Ag13Ga2 in P-1 / ML-DFT-r2SCAN / plasma frequency 6.50 eV
Fr3PO4 in P63, hexagonal / ML-DFT-r2SCAN / ε_s 8.5
LuSbSe2O2 in P21/c, monoclinic / ML-r2SCAN and HSE06 / high-frequency dielectric constant ε_∞ 6.66
CdBiFrCl6 in P312, trigonal / ML-r2SCAN+rVV10 / effective mass of holes 12.9 m_e
HfGeTe4(010) covered by Ca2SiO4(100) / ML-r2SCAN+rVV10 with HSE06 band edges / valence-band edge of Ca2SiO4 above that of HfGeTe4 -1.67 eV
Fe(110) in contact with corundum-type Ga2O3(11−20) / ML-r2SCAN+rVV10 (remark: this method failed a lab check) / ideal work of separation 2.26 J m⁻²
NiZn on AlSb(001) / ML-r2SCAN with HSE06 band edges (remark: this method failed a lab check) / Φ_Bn 0.93 eV
PdCoO2(01-12) contact to BP(100) / ML-r2SCAN+rVV10 with HSE06 band edges (remark: this method failed a lab check) / Φ_Bn 1.25 eV